HfZrZnO₅ in P2/c, #13 was studied in ML-r2SCAN shifted to the HSE06 gap, where its estimated absorption edge offset above Eg equals 0.305 eV.
Within ML-r2SCAN shifted to the HSE06 gap, Cu3TiSn2O9 in P-3m1 is found to have an estimated absorption edge offset above Eg of 0.129 eV.
Within ML-r2SCAN shifted to the HSE06 gap, NaGaUSe₃ in Cmcm, #63 is found to have an estimated absorption edge offset above Eg of 0.227 eV.
Within ML-r2SCAN+rVV10 shifted to the HSE06 gap, BH₂N₃O₂ in C2/c, #15 is found to have an estimated absorption edge offset above Eg of 0.139 eV.
Within ML-r2SCAN shifted to the HSE06 gap, KLuW2O8 in C2/c is found to have an estimated absorption edge offset above Eg of 0.111 eV.
Within ML-r2SCAN+rVV10 shifted to the HSE06 gap, Ca₂PoI₂ in P3̄m1, #164 is found to have an estimated absorption edge offset above Eg of 0.605 eV.
Within ML-r2SCAN+rVV10 shifted to the HSE06 gap, C₁₇H₁₃FO₄Bi in P1̄, #2 is found to have an estimated absorption edge offset above Eg of 0.071 eV.
Within ML-r2SCAN shifted to the HSE06 gap, Ba₃Al₂P₄ in Pnna, #52 is found to have an estimated absorption edge offset above Eg of 0.309 eV.